Surrogate-model predictions for real and hypothetical materials (not first-principles results).

Formula & Symmetry & Functional & Unscreened plasma frequency [eV] \\
\hline
TaHf$_{2}$Sb$_{2}$ (tantalum hafnium antimonide) & I4/mmm, no. 139 & ML-r2SCAN & 4.0 \\
CaTiIr$_{2}$Si (calcium titanium iridium silicide) & I$\bar{4}$m2, no. 119 & ML-r2SCAN & 3.5 \\